These calculated values have been blurred a little, so none is exact.

In this work, the E$_{seg}$ (relative to bulk InP) for Sn in place of Al or In at the interface of In0.5Al0.5As on InP(001) (1.43×10¹⁴ per cm²) at the approximate r2SCAN level is about -0.15 eV.
In the case of $\mathrm{Cl_{O}}$ in monoclinic ZrO$_{2}$ (No. 14), the metastable E(+/2+) - E$_{VBM}$ from approximate HSE06 is 0.43 eV.
Modelling the copper zinc germanium sulfide (001)/cubic zinc sulfide (100) heterojunction with approximate r2SCAN+rVV10 with HSE06 band edges, one finds that the E$_{v}$(film) - E$_{v}$(substrate) is 0.1 eV.
For the monovacancy formation energy of Ir-vacancy-assisted migration of Ir-site Ga in fcc Ir, approximate r2SCAN yields 1.92 eV.
The Schottky barrier Φ$_{n}$ that approximate r2SCAN+rVV10 with HSE06 band edges assigns to C2/m Ni3Sn4(100) on Cmcm Ta3N5(001) (remark: this method failed a lab check: a barrier's change between two metals on one substrate) is about 0.45 eV.
